Learned estimates of DFT results for real and hypothetical materials (not first-principles results)

[ML-r2SCAN] hexagonal B5BeTi3(10-10) surface (space group #189): surface energy σ = 3.59 J m⁻²
[ML-r2SCAN] orthorhombic BInNb2P2V2(010) surface (space group #63): surface energy σ = 0.93 J m⁻²